Tl3RuCl7 (thallium ruthenium chloride) (Cm) by ML-r2SCAN+rVV10 => CBM effective mass 8.5 m₀
C9H16O5Si2 (C2/c) by ML-r2SCAN+rVV10 => CBM effective mass 3.0 m₀
Co3O3(PO4) (R3m) by ML-r2SCAN => CBM effective mass 16.7 m₀
Na2AgScCl6 (sodium silver scandium chloride) (P21/c) by ML-r2SCAN+rVV10 => CBM effective mass 5.5 m₀
Si2Te3S3O16 (P-1) by ML-r2SCAN => CBM effective mass 2.42 m₀
stillwellite-type BaBAsO5 by ML-r2SCAN => CBM effective mass 0.56 m₀
ordered NaHf0.75Zr0.25SbS4 (Imma) by ML-r2SCAN => CBM effective mass 0.77 m₀
TlHoSe2 (thallium holmium selenide) (R-3m) by ML-r2SCAN+rVV10 => CBM effective mass 0.78 m₀
C4H3N3O4Sr (Pca21) by ML-r2SCAN+rVV10 => CBM effective mass 6.9 m₀
RbLuO2 (rubidium lutetium oxide) (R-3m) by ML-r2SCAN+U => CBM effective mass 0.52 m₀
Rb7Ti8O20 (rubidium titanium oxide) (P21/m) by ML-r2SCAN => CBM effective mass 12.6 m₀
LiLa2LuP2S7 (Cmc21) by ML-r2SCAN => CBM effective mass 1.00 m₀
Mn(SLi)2 (P-3m1) by ML-r2SCAN+U+rVV10 => CBM effective mass 1.72 m₀
AsH4LiZnBr4 (Pna21) by ML-r2SCAN, without spin-orbit coupling, over all directions => CBM effective mass 0.61 m₀
LiGa(NH2)4 (P21/c) by ML-r2SCAN+rVV10 => CBM effective mass 0.49 m₀
CaGaSbO (P63mc) by ML-r2SCAN, without spin-orbit coupling, over all directions => CBM effective mass 0.36 m₀